Estimates from a network trained on simulations for known or invented materials (not calculations)

CaSr2O3 in P-3m1 by ML-hybrid DFT (HSE06) -> estimated band gap 4.9 eV
Zn(0001) deposited on CaF2(111) (fluorite structure) by ML-r2SCAN+rVV10 (remark: this method failed a lab check) -> work of separation 0.3 J/m²
amorphous FeNbB (atomic ratio Fe:Nb:B = 58:24:18) by ML-DFT (r2SCAN) (remark: a learned potential made the glass) -> density 7.7 g/cm³
BaZnGa (100) in C2/m by ML-DFT (r2SCAN) -> work function 2.2 eV
orthorhombic IrSi(010)/monoclinic Al2O3(100) interface by ML-r2SCAN+rVV10 with HSE06 band edges (remark: this method failed a lab check) -> electron barrier 2.7 eV
GeW8Se7S8 (01-16) in P3m1 by ML-DFT (r2SCAN) -> work function 5.0 eV
Ra2Zn2ClF7 (100) in P2_1/m, from the bulk band edges by ML-r2SCAN+U -> ionization energy 6.7 eV
ScTi3Ru4 in P4/mmm by ML-DFT (r2SCAN) -> shear modulus 102 GPa
amorphous NiNbB (atomic ratio Ni:Nb:B = 59:9:32) by ML-DFT (r2SCAN) (remark: a learned potential made the glass) -> formation energy -0.2 eV/atom
NiCO4 in P2_1 by ML-r2SCAN+U (remark: without LO-TO splitting) -> highest zone-center phonon frequency 1559 cm-1
Tb6Y2SiTe14 in P3 by ML-r2SCAN+rVV10 -> hole mass 0.7 m_e
amorphous B62Si38 oxynitride with 16% N by ML-r2SCAN+rVV10 (remark: a learned potential made the glass) -> formation energy -2.4 eV/atom
c-BN(110) contacted by Zr2Ni by ML-r2SCAN with HSE06 band edges (remark: this method failed a lab check) -> electron barrier 3.2 eV
CdHg8Zn3S12 in Fmm2 by ML-DFT (r2SCAN) -> bulk modulus 63 GPa
Hf6N5 (10-1) in C2/m by ML-DFT (r2SCAN) -> work function 2.7 eV
Nb in Im-3m, V as a dilute alloying solute by ML-DFT (r2SCAN) -> heat of solution from its element 0.3 eV
Sr2Ca(BO3)2 in C2/m, N substituting for O by ML-DD-RSH-CAM (remark: further charges may be stable) -> transition level above valence band (0/-1) 4.5 eV
Al2GaTe4 in C2, at 300 K by ML-r2SCAN+rVV10 -> isotopically pure lattice thermal conductivity 4 W/(m K)
VNi4Pt4 in I4/mmm by ML-DFT (r2SCAN) -> bulk modulus 241 GPa
PbBi2Se2S2 homobilayer by ML-r2SCAN+rVV10 (remark: this method failed a lab check) -> work of separation 0.29 J/m²
ScCaRu2Ge2 in P4mm by ML-DFT (r2SCAN) -> bulk modulus 90 GPa
Hf2Nb9Mo (101) in Imma by ML-DFT (r2SCAN) -> surface energy 2.3 J/m2
Li14Cd3Te8S2 in R-3 by ML-r2SCAN+rVV10 -> hole mass 0.9 m_e
amorphous GaGeSiSeS (atomic ratio Ga:Ge:Si:Se:S = 8:21:6:47:18) by ML-r2SCAN+D3 (remark: a learned potential made the glass) -> estimated gap without tail states 1.8 eV